formula	theory	shortest distance across [Å]
Im-3m Mo(110) on P212121 As2O5(100)	ML-r2SCAN+rVV10	1.96
R-3 CaPdF6(01-12) on P-1 Nb2Se9(010)	ML-r2SCAN+rVV10	2.04
Im-3m W(110) on Fm-3m SrO(100)	ML-r2SCAN+rVV10	2.04
MoC (10-10)/Si (111) interface	ML-r2SCAN+rVV10	1.87
ZnF2 (100)/BaNb2O6 (021) interface	ML-r2SCAN+rVV10	1.91
Pnma Ir2Si(001) on F-43m InP(110)	ML-r2SCAN+rVV10	2.24
Ni3Ge (111)/Cu15Si4 (110) interface	ML-r2SCAN+rVV10	2.30
Aem2 Bi2TeO5(100) on R3m InSe(0001)	ML-r2SCAN+rVV10	3.33